# Properties predicted by machine learning for materials that may not exist (not calculations)

AcPO4 [P21] by ML-r2SCAN + spin-orbit coupling -> r²SCAN bandgap including SOC 6.08 eV
Li2SrHgN2 [Pmc21] by ML-r2SCAN + spin-orbit coupling -> r²SCAN bandgap including SOC 0.95 eV